Machine-learning estimates for real and hypothetical materials (not simulated directly)

Calculations on the (01-11) surface of trigonal Y3Te2S in P-3m1, no. 164 with ML-r2SCAN+rVV10 yield a surface energy of 0.70 J/m2. With ML-r2SCAN, we obtain for the (201) surface of monoclinic NdIr3Sb2 in C2/m, no. 12 a surface energy of 1.30 J/m2. Calculations on the (11-22) surface of hexagonal CaCo4B in P6/mmm, no. 191 with ML-PBEsol yield a surface energy of 2.10 J/m2. With ML-r2SCAN+rVV10, we obtain for the (10-10) surface of hexagonal LaY3 in P63/mmc, no. 194 a surface energy of 1.04 J/m2. Calculations on the (112) surface of tetragonal RbBiSiS4 in I-4, no. 82 with ML-r2SCAN yield a surface energy of 0.24 J/m2. Calculations on the (201) surface of monoclinic Rh2GaAl8 in C2/m, no. 12 with ML-r2SCAN yield a surface energy of 1.23 J/m2. With ML-r2SCAN, we obtain for the (10-16) surface of hexagonal boron antimonide in P63mc, no. 186 a surface energy of 1.17 J/m2. With ML-r2SCAN, we obtain for the (40-1) surface of KZr10N4O4 in C2/m a surface energy of 1.34 J/m2. With ML-r2SCAN, we obtain for the (120) surface of orthorhombic La5S7 in Pna21, no. 33 a surface energy of 0.69 J/m2. With ML-r2SCAN, we obtain for the (100) surface of tetragonal TiCoZn2 in I4/mmm, no. 139 a surface energy of 1.80 J/m2. Calculations on the (102) surface of monoclinic GdAgSe2 in P21/c, no. 14 with ML-r2SCAN yield a surface energy of 0.48 J/m2. With ML-r2SCAN, we obtain for the (11-23) surface of rhombohedral Zr3TaOs8 in R3m, no. 160 a surface energy of 2.81 J/m2. With ML-r2SCAN, we obtain for the (101) surface of tetragonal SrNi4Zn8 in I4/mmm, no. 139 a surface energy of 1.21 J/m2. Calculations on the (10-10) surface of hexagonal Cu4AuZn in P6/mmm, no. 191 with ML-r2SCAN yield a surface energy of 1.34 J/m2. With ML-r2SCAN+rVV10, we obtain for the (10-1) surface of monoclinic ordered SrSe0.2S0.8 in C2/m, no. 12 a surface energy of 0.54 J/m2. Calculations on the (113) surface of tetragonal Cs8PoI6 in P4/mmm, no. 123 with ML-r2SCAN+rVV10 yield a surface energy of 0.20 J/m2.